Estimates only: a machine-learned model predicted what each named method would give, and no value below is a calculation or measurement. Some random noise has been added.

If you need the relaxed interfacial work of separation for the interface between Sr(111) and Al-ended V2AlC(0001) (211 MAX structure) containing a sheet density of 7.8e14 H atoms per cm² (remark: this method has passed no lab check, and failed one on pairs that react), ML-predicted r2SCAN+rVV10 gives 1.0 J/m2.
For As on a host lattice site at the Yb/Ge(110) interface (remark: an idealized interface), the segregation energy (negative when the best interface site is more stable than a site inside the semiconductor) at the ML-predicted r2SCAN level of theory is -1.7 eV.
ML-predicted r2SCAN | Sn(100) in contact with Ni2Si(210) (Co2Si structure) across an interface containing 9.7 atoms of S per square nanometre (remark: not checked against measurements) | relaxed separation work (lower of the values for leaving the impurity on the film or on the substrate) | 0.37 J/m²
Based on ML-predicted HSE06, the association energy (energy released on pairing, with all species neutral) for an extra Ta atom on the monolayer as a nearest neighbour of an extra Ta atom on the monolayer in monolayer MoSe2 is estimated at about 2.32 eV.
For the Ag interstitial held at the vacancy-centred CV cluster in Si (remark: all defects neutral), the stepwise interstitial binding energy expected from ML-predicted HSE06 is about 5.4 eV.
If you need the segregation energy (negative when the best interface site is more stable than a site inside the semiconductor) for the Bi-on-Si substitution in the interfacial region of Hf/SiGe(001) (remark: an idealized interface), ML-predicted r2SCAN gives about -2.50 eV.
For reference, the ML-predicted HSE06 binding energy (neutral pair relative to its separate neutral parts, positive if bound) for Sb at a site normally held by O in the first coordination shell of an extra Fe atom between lattice sites in ZrO2 (P21/c) is about 2.84 eV.
Q: What is the ML-predicted r2SCAN interfacial segregation energy for one Ta atom in an interstitial position at the SiGe(110) face beneath a layer of Ti (remark: an idealized interface)? A: -4.44 eV.
